Output of a DFT surrogate.

MgCaO2 (Pna21) was studied in ML-r2SCAN, where its electron polaron binding equals 138 meV.
AgScSe2 (R-3m) was studied in ML-r2SCAN, where its electron polaron binding equals 32 meV.